Machine-learning estimates, not calculations

crystal	theory	remark	W<sub>sep</sub> [J/m^2]
CsCl-type VTc(111)/chalcopyrite silver aluminum telluride (110) junction	estimated r²SCAN+rVV10	this method failed a lab check: work of separation	2.45
marcasite-type nickel diantimonide (101)/cubic titanium nitride (100) junction	estimated r²SCAN+rVV10	-	0.96
pyrite-type palladium diarsenide (100)/hexagonal magnesium diboride (10-11) junction	estimated r²SCAN+rVV10	-	1.7
Cmc21 WP2(010) on P6422 TaSi2(10-10)	estimated r²SCAN+rVV10	-	2.9
tetragonal Zr<sub>5</sub>Te<sub>4</sub>(100)/cubic gallium phosphide (110) junction	estimated r²SCAN+rVV10	this method failed a lab check: work of separation	0.97
Cmcm TiSi2(021) on I4/mmm In(001)	estimated r²SCAN+rVV10	-	1.42
orthorhombic nickel monosilicide (011)/body-centered cubic lithium(100) junction	estimated r²SCAN+rVV10	-	2.48
Cmcm Nb2B3(010) on Fm-3m Rb2O(110)	estimated r²SCAN+rVV10	this method failed a lab check: work of separation	1.5
orthorhombic bismuth tantalate (010)/trigonal MgAl<sub>2</sub>C<sub>2</sub>(0001) junction	estimated r²SCAN+rVV10	-	1.07
Pm-3m NdB6(111) on P-3m1 HfSe2(0001)	estimated r²SCAN+rVV10	this method failed a lab check: work of separation	0.46
hexagonal tungsten diselenide (0001)/orthorhombic CsS(101) junction	estimated r²SCAN+rVV10	-	0.24
oP<sub>10</sub>-CrB<sub>4</sub>(001)/hexagonal cobalt(10-10) junction	estimated r²SCAN+rVV10	-	4.41
hexagonal molybdenum mononitride (10-10)/tetragonal silver tetrafluoroaurate (100) junction	estimated r²SCAN+rVV10	this method failed a lab check: work of separation	3.32
bct protactinium(110)/α-Ta(100) junction	estimated r²SCAN+rVV10	-	4.01
P-3m1 Zr5Te6(10-10) on P63/mmc CaIn2P2(0001)	estimated r²SCAN+rVV10	this method failed a lab check: work of separation	1.35
body-centered cubic vanadium(110)/trigonal BaMg<sub>2</sub>Bi<sub>2</sub>(10-11) junction	estimated r²SCAN+rVV10	this method failed a lab check: work of separation	1.61
cubic LiZn(110)/rhombohedral gallium oxide (0001) junction	estimated r²SCAN+rVV10	this method failed a lab check: work of separation	1.99
Pm-3m MgAg(111) on P-3m1 ZrS2(0001)	estimated r²SCAN+rVV10	this method failed a lab check: work of separation	1.11
R-3m PtTe(0001) on Fm-3m VN(100)	estimated r²SCAN+rVV10	-	0.92
tetragonal tin(110)/rhombohedral RbTbSe<sub>2</sub>(11-20) junction	estimated r²SCAN+rVV10	this method failed a lab check: work of separation	0.57
titanium dioxide (101) [I4<sub>1</sub>/amd]/rhombohedral NaTlO<sub>2</sub>(10-14) junction	estimated r²SCAN+rVV10	-	0.63
layered lithium niobite (0001)/orthorhombic LaOS(110) junction	estimated r²SCAN+rVV10	-	1.26
rhombohedral sodium nitrate (10-11)/scheelite-type CaZnF<sub>4</sub>(001) junction	estimated r²SCAN+rVV10	-	0.52
cubic TbHg(110)/orthorhombic FeAl<sub>6</sub>(100) junction	estimated r²SCAN+rVV10	-	2.31